Estimates, from a fitted model

For each compound: ML-estimated Young's modulus [gigapascals]; ML-estimated bulk modulus B [GPa]
Hf₇Rh 104 110
Ti₃Hf₇C₇N₃ 462 250
Ta0.48Fe0.52 268 250
Sr₂Zr₃C₂N₃ 229 150
ZrDy₂ 65 52
Ni₂Fe₀.₉Cr₀.₁Si 164 190
Ru₀.₀₆Re₀.₉₄B₂ 636 360